Estimates, from a fitted model

For each compound: ML-estimated thermal conductivity [W/(cm K)]; ML-estimated elastic modulus [gigapascals]; ML-estimated volume per atom [Å³]
HTl2PbSe4 0.00456, 29, 25.5
Na9BiTe6 0.0066, 26, 30.9
GeNiAs2 0.156, 120, 17.71
Sm2C2O7 0.0153, 120, 11.89
TlCrSb3 0.050, 50, 26.0
MnGaAlTe4 (I-4) 0.0213, 43, 30.7
TiCo0.99Pd0.01Sb 0.212, 200, 16.90
Sb8H6Te 0.0178, 28, 22.4